compound & theory & remark & mean bond length ⟨d⟩ [angstrom] \\
\hline
amorphous Al46Fe36S18 oxide & ML-r2SCAN+rVV10 & a learned potential made the glass & 1.826 \\
amorphous Ta57W25Ti18 oxide & ML-r2SCAN+rVV10 & a learned potential made the glass & 1.923 \\
amorphous Sn44Mg37Ge19 oxide & ML-r2SCAN+rVV10 & a learned potential made the glass & 2.015 \\
amorphous Ta77Na17Cu6 oxide & ML-r2SCAN+rVV10 & a learned potential made the glass & 2.047 \\
amorphous Si70Al21Ti9 oxynitride with 58% N & ML-r2SCAN+rVV10 & a learned potential made the glass & 1.782 \\
amorphous Ba47Hf30Mo23 oxide & ML-r2SCAN+rVV10 & a learned potential made the glass & 2.415 \\
amorphous indium boron barium tin oxide (B/(In+B+Ba+Sn) = 0.39, Ba/(In+B+Ba+Sn) = 0.1, Sn/(In+B+Ba+Sn) = 0.07) & ML-r2SCAN+rVV10 & a learned potential made the glass & 2.079 \\
amorphous La52Ta48 oxide & ML-r2SCAN+rVV10 & a learned potential made the glass & 2.287 \\
amorphous Si77C15P8 oxide & ML-r2SCAN+rVV10 & a learned potential made the glass & 1.590 \\
amorphous Ge–B–S (60 at.% Ge, 15 at.% B and 25 at.% S) & ML-r2SCAN+rVV10 & a learned potential made the glass & 2.334 \\
amorphous Hf–P–N–H (46 at.% Hf, 22 at.% P, 24 at.% N and 8 at.% H, 2.088 g/cc) & ML-r2SCAN+rVV10 & a learned potential made the glass & 2.227 \\
amorphous P–C–N–H (15 at.% P, 33 at.% C, 23 at.% N and 29 at.% H, 2.577 g/cc) & ML-r2SCAN+rVV10 & a learned potential made the glass & 1.585 \\
amorphous indium tin hafnium gallium oxide (Sn/(In+Sn+Hf+Ga) = 0.29, Hf/(In+Sn+Hf+Ga) = 0.27, Ga/(In+Sn+Hf+Ga) = 0.15) & ML-r2SCAN+rVV10 & a learned potential made the glass & 2.082 \\
amorphous Ge–B–C–N (7 at.% Ge, 42 at.% B, 40 at.% C and 11 at.% N, 3.048 g/cc) & ML-r2SCAN+rVV10 & a learned potential made the glass & 1.638 \\
amorphous Zr66Al19Ca15 oxide & ML-r2SCAN+rVV10 & a learned potential made the glass & 2.127 \\
amorphous Ni–Si–P (76 at.% Ni, 20 at.% Si and 4 at.% P) & ML-r2SCAN meta-GGA & a learned potential made the glass & 2.467 \\
amorphous Si-Te-Ti-O (cation ratio Si:Te:Ti = 94:3:3) & ML-r2SCAN+rVV10 & a learned potential made the glass & 1.630 \\
amorphous SiZrON (29 at.% Si, 10.7 at.% Zr, 22.3 at.% O and 38 at.% N) & ML-r2SCAN+rVV10 & a learned potential made the glass & 1.873 \\
amorphous S74Sn22W4 oxide & ML-r2SCAN+rVV10 & a learned potential made the glass & 1.789 \\
amorphous Nb71Sr29 oxide & ML-r2SCAN+rVV10 & a learned potential made the glass & 2.186 \\
amorphous Si10Ge6Te64Se20 & ML-r2SCAN+rVV10 & a learned potential made the glass & 2.610 \\
amorphous Si90Y10 oxynitride with 29% N & ML-r2SCAN+rVV10 & a learned potential made the glass & 1.761 \\
amorphous hafnium aluminum silicon titanium oxide (Al/(Hf+Al+Si+Ti) = 0.21, Si/(Hf+Al+Si+Ti) = 0.05, Ti/(Hf+Al+Si+Ti) = 0.04) & ML-r2SCAN+rVV10 & a learned potential made the glass & 2.034 \\
amorphous Si60Zr40 oxynitride with 25% N & ML-r2SCAN+rVV10 & a learned potential made the glass & 1.899 \\
amorphous Ge–Te–S (36 at.% Ge, 38 at.% Te and 26 at.% S) & ML-r2SCAN+rVV10 & a learned potential made the glass & 2.489 \\
amorphous tellurium barium zirconium oxide (Ba/(Te+Ba+Zr) = 0.27, Zr/(Te+Ba+Zr) = 0.1) & ML-r2SCAN+rVV10 & a learned potential made the glass & 2.332 \\
amorphous Ga24Bi10Se66 & ML-r2SCAN+rVV10 & a learned potential made the glass & 2.488 \\
amorphous Ba–Sb–Se (54 at.% Ba, 22 at.% Sb and 24 at.% Se) & ML-r2SCAN+rVV10 & a learned potential made the glass & 3.016 \\
amorphous gallium aluminum zinc oxide (Al/(Ga+Al+Zn) = 0.25, Zn/(Ga+Al+Zn) = 0.17) & ML-r2SCAN+rVV10 & a learned potential made the glass & 1.882 \\
amorphous Fe–Si (66 at.% Fe and 34 at.% Si, 2.404 g/cc) & ML-r2SCAN+rVV10 & a learned potential made the glass & 2.359 \\
amorphous Bi58Pb39Hf3 oxide & ML-r2SCAN+rVV10 & a learned potential made the glass & 2.266 \\
amorphous Ge–Te–Se (43 at.% Ge, 30 at.% Te and 27 at.% Se) & ML-r2SCAN+rVV10 & a learned potential made the glass & 2.582 \\